Surrogate-model predictions

[ML-predicted r2SCAN+rVV10] I4/mmm Pt2Si(100) on P63/mmc Zr(10-11): work of separation = 4.32 J/m²
[ML-predicted r2SCAN+rVV10] hexagonal TaSi2(0001) deposited on monoclinic Ta2O5(100) (remark: this method failed a lab check: work of separation): work of separation = 1.66 J/m²
[ML-predicted r2SCAN+rVV10] orthorhombic Pb3O4(100) deposited on cubic ZrO2(110): work of separation = 1.11 J/m²
[ML-predicted r2SCAN+rVV10] Bi(0001) on top of TaC(110) (remark: this method has passed no lab check, and failed one on pairs that react): work of separation = 1.51 J/m²
[ML-predicted r2SCAN+rVV10] monoclinic Ir4Si5(001) deposited on tetragonal BaNb4O6(001): work of separation = 1.74 J/m²
[ML-predicted r2SCAN+rVV10] hexagonal GaS(0001) deposited on cubic CsBr(100): work of separation = 0.15 J/m²
[ML-predicted r2SCAN+rVV10] rhombohedral NaErS2(0001) deposited on hexagonal Si3N4(0001): work of separation = 1.27 J/m²
[ML-predicted r2SCAN+rVV10] monoclinic Y2SiO5(10-1) deposited on rhombohedral AgScO2(01-12): work of separation = 1.14 J/m²
[ML-predicted r2SCAN+rVV10] hexagonal Tb(10-10) deposited on cubic FeCo(110): work of separation = 3.75 J/m²
[ML-predicted r2SCAN+rVV10] hexagonal Zr5Al3C(0001) deposited on trigonal MgI2(0001) (remark: this method failed a lab check: work of separation): work of separation = 0.47 J/m²
[ML-predicted r2SCAN+rVV10] tetragonal NbGa3(112) deposited on tetragonal Ta2Se(001): work of separation = 0.74 J/m²
[ML-predicted r2SCAN+rVV10] Fm-3m YB12(111) on P6/mmm FeSn(10-10): work of separation = 3.43 J/m²